Surrogate-model predictions for real and hypothetical materials (not first-principles results).

RbLi2PS4 [I-42m] / ML-r2SCAN+rVV10 / cohesion energy: 3.60 eV atom⁻¹
YPaCl5 [C2/c] / ML-r2SCAN+rVV10 / cohesion energy: 4.90 eV atom⁻¹
CrNi2Ir [Pmm2] / ML-r²SCAN / cohesion energy: 4.99 eV atom⁻¹
PbGe2Br6 [C2/m] / ML-r2SCAN+rVV10 / cohesion energy: 2.90 eV atom⁻¹
Sc5HfCu3 [P6_3/mcm] / ML-r²SCAN / cohesion energy: 4.33 eV atom⁻¹
CdSiTe2S [C2221] / ML-r²SCAN / cohesion energy: 3.04 eV atom⁻¹
Ti2TcO6 [P-31m] / ML-r²SCAN / cohesion energy: 6.37 eV atom⁻¹
ScNbNi2 [P4/mmm] / ML-r²SCAN / cohesion energy: 5.17 eV atom⁻¹